| Formula | Space group | System | Method | Remark | Result |
|---|---|---|---|---|---|
| Lu3Al on amorphous ZrO2 with 7 O/nm² between them | - | - | ML-r²SCAN | a learned potential made the glass | W_sep (unrelaxed) 4.35 J m-2 |
| La2Y2C2SO | R-3m | at 300 K | ML-r²SCAN | - | phonon thermal conductivity of the isotopically pure crystal 5.5 W/(m·K) |
| bilayer MnAs₂Te₄ | - | - | ML-r2SCAN+rVV10 | this method failed a lab check | separation energy per unit area 0.332 J m-2 |
| Au in Cu at 550 K | - | - | ML-r²SCAN | - | Gibbs free energy of grain boundary segregation -0.33 eV |
| orthorhombic YAu₄ | Imma, no. 74 | - | ML-r²SCAN | - | unscreened plasma frequency ωp from the r²SCAN functional 4.60 eV |
| amorphous W₆Te₂₆S₆₈ | - | - | ML-r2SCAN+rVV10 | a learned potential made the glass | Young's modulus E 14.4 GPa |
| tetragonal SrNbO₂N | P4mm, no. 99 | at 300 K | ML-r²SCAN | - | phonon thermal conductivity of the isotopically pure crystal 8.5 W/(m·K) |
| orthorhombic LaO(O₃) | Pcca, no. 54 | native La interstitial (Laᵢ), in the growth that favours it most | ML-r2SCAN with HSE06 band edges | further charges may be stable | energy of defect formation with the Fermi level at the gap centre 4.08 eV |